ML estimates (not first-principles results):

1. monoclinic MgAtF (P2_1): ML-r2SCAN meta-GGA bulk modulus B0 23.4 GPa
2. orthorhombic Mo2ReAl intermetallic (Immm): ML-r2SCAN meta-GGA estimated electronic band gap 0.00 eV
3. amorphous SiO2/HfO2 with an oxide layer of 75% Bi and 25% La: ML-r2SCAN meta-GGA (remark: a learned potential made the glass; this method failed a lab check; the HfO2 is largely crystalline) change in threshold voltage -0.712 V
4. rhombohedral strontium tin bismuth arsenide (SrSn2Bi2As2) (R-3m): ML-r2SCAN meta-GGA formation energy -0.40 eV atom⁻¹
5. tetragonal potassium rhenium oxide (K2ReO4) (I4/mmm): ML-r2SCAN meta-GGA rigidity modulus 45.2 GPa
6. monoclinic cobalt germanide (Co7Ge) (C2/m): ML-r2SCAN meta-GGA formation energy 0.01 eV atom⁻¹
7. cubic CaPo (Fm-3m): ML-r2SCAN meta-GGA estimated electronic band gap 1.83 eV
8. Li2Nb4O11 (P-1), (10-2) surface: ML-r2SCAN meta-GGA ionization potential 7.47 eV
9. Ge/GaAs0.5Sb0.5 on Si0.59375Ge0.40625(001): ML-HSE06 + spin-orbit coupling (remark: this method failed a lab check) conduction band discontinuity ΔEc (positive if higher in the second layer) 0.05 eV
10. amorphous (ZrO2)0.695(WO3)0.235(Al2O3)0.07: ML-r2SCAN with HSE06's shift (remark: a learned potential made the glass; this method failed a lab check) estimated Tauc-plot optical bandgap 4.25 eV
11. Ru3Sr2O (P4132), (310) surface: ML-r2SCAN meta-GGA work function Φ 2.69 eV
12. interface of Si with Si0.6875Ge0.28125Sn0.03125 (substrate: InP(001)): ML-HSE06 + spin-orbit coupling (remark: this method failed a lab check) conduction band discontinuity ΔEc (positive if higher in the second layer) 0.21 eV
13. monoclinic yttrium indium selenide (YInSe3) (Pm): ML-r2SCAN meta-GGA (remark: without LO-TO splitting) top zone-centre optical mode 246 cm^-1
14. rhombohedral Ti4Co3Nb intermetallic (R-3m): ML-r2SCAN meta-GGA rigidity modulus 71 GPa
15. orthorhombic B3TaO7 (Cmmm): ML-r2SCAN meta-GGA effective mass of holes 1.71 m₀
16. ThN(100)/Te3SeO8(001) contact: ML-r2SCAN+rVV10 with HSE06 band edges (remark: this method failed a lab check) Schottky barrier Φn 1.20 eV
17. monoclinic hafnium gallium iron germanide (HfGa6Fe3Ge3) (C2/m), (20-1) surface plane: ML-r2SCAN meta-GGA N adsorption energy (r2SCAN) -0.51 eV
18. NbIr/ZnSe(110): ML-r2SCAN meta-GGA interfacial energy 1.13 J m-2
19. monolayer GaS on MoSi2(110): ML-r2SCAN+rVV10 work of adhesion W_adh for rigid separation 0.58 J m-2
20. amorphous Ge38As51Te11: ML-r2SCAN+rVV10 (remark: a learned potential made the glass) ΔEf 0.10 eV atom⁻¹
21. tetragonal HfAl2ZnIn intermetallic (P-4m2): ML-r2SCAN meta-GGA estimated electronic band gap 0.00 eV
22. orthorhombic Si2B2Mo3 (Immm), neutral vacancy on the Mo sublattice (V_Mo), under molybdenum-rich conditions: ML-r2SCAN meta-GGA formation energy E_f 1.71 eV
23. triclinic La4Se2I3O2F (P-1): ML-r2SCAN meta-GGA εs 14.1
24. amorphous (Al2O3)0.348(GeO2)0.519(La2O3)0.133: ML-r2SCAN+rVV10 (remark: a learned potential made the glass) density 4.31 g cm⁻³
25. cubic HfCd intermetallic (Fd-3m), (211) surface plane: ML-r2SCAN meta-GGA S adsorption energy (r2SCAN) -3.34 eV
26. Cr3Si/CdTe(001): ML-r2SCAN meta-GGA interfacial energy 2.03 J m-2
27. triclinic SnHf2Sb3S3 (P-1): ML-r2SCAN+rVV10 intraband plasma frequency 3.45 eV
28. Rb2Hg2O3 (C2/m): ML-r2SCAN meta-GGA electronic dielectric permittivity εel (r2SCAN meta-GGA) 3.51
29. PbF4(001)/Cu3TaSe4(100) interface: ML-r2SCAN+rVV10 with HSE06 band edges valence band discontinuity ΔEv (positive if higher in the film) -3.31 eV
30. BaSe(100)/PrCuS2(001) interface: ML-r2SCAN+rVV10 with HSE06 band edges (remark: 4f levels left out) valence band discontinuity ΔEv (positive if higher in the film) -0.24 eV
31. PdBi2–ZrS2 monolayer interface: ML-r2SCAN+rVV10 work of adhesion W_adh for rigid separation 0.47 J m-2
32. SrCo2Cu2Ag2H8F4 (I-4): ML-HSE06 hybrid DFT estimated electronic band gap 2.42 eV